Estimates, from a fitted model

ML-estimated static dielectric constant
ScCr(TlO3)2: 36.0
SrHf0.2Ti0.8O3 (Pm-3m): 223
orthorhombic NbLiS3 (Pnma): 26.6
CaAsHO4: 8.6
Yb3Sr2SiBO10: 14.6
orthorhombic LaSm3O6 (Cmc21): 22.2
cubic Fe2.272V0.568Al0.08O4 (Fd-3m): 19.7
Cu0.69Sr0.31TiO3: 143
Co3ZnMnY2O10: 15.5
Li3Ta0.6P0.4B0.076O4.115: 11.4
ZrBe2O4: 13.3
CdTi2CaO6: 71
monoclinic CuMnLu2O6 (P21/c): 17.8
Al3Br7: 5.3
Pb0.8Mg0.2TiO3: 87
AlSe: 8.4
Mg2As2H12O13: 6.2
CdCoCe2O6: 22.4
Cd2Se2N2O: 10.5
W3Ca2O8: 13.5
BiFe3Rb3H3O9: 13.2
TaCo2ScO6: 19.2
PrGeGaO5: 13.0
NdPSe4: 11.6
Ta2Ba2O7: 39.6
TaZrGdO6: 28.6
orthorhombic InO3Yb (Pnma): 19.1
K0.95Rb0.05F: 5.5
CaNiGeO4: 9.6
Ba2V4Ce3O18: 14.0
monoclinic ZnBi5DyO10 (P21/c): 37.6
ZnSMoO6: 10.0